Machine-learning estimates, not calculations

At the ML-estimated r²SCAN+rVV10 level, fcc Pb(100) grown on 1T-PtTe2(0001) shows a work of separation of 0.64 J/m². According to ML-estimated r²SCAN+rVV10, hexagonal NbN(10-10) grown on hexagonal Al5C3N(0001) (remark: this method failed a lab check: work of separation) has a work of separation of 1.31 J/m². At the ML-estimated r²SCAN+rVV10 level, Fm-3m ZrB12(100) on P4/mmm FePt(001) shows a work of separation of 5.05 J/m². At the ML-estimated r²SCAN+rVV10 level, orthorhombic Ba2ZnBi2(010) grown on cubic RbCl(100) shows a work of separation of 0.3 J/m². According to ML-estimated r²SCAN+rVV10, hexagonal Co(0001) grown on hexagonal Ta4AlC3(0001) has a work of separation of 5.06 J/m². According to ML-estimated r²SCAN+rVV10, α-Ti3SiC2(0001) grown on cubic PrB6(111) has a work of separation of 3.83 J/m². According to ML-estimated r²SCAN+rVV10, Pm-3m PrCd(111) on Cmc21 Zn2PN3(100) (remark: this method failed a lab check: work of separation) has a work of separation of 1.86 J/m². According to ML-estimated r²SCAN+rVV10, Fm-3m Pt(111) on I4/mcm Nb5Si3(100) has a work of separation of 5.2 J/m².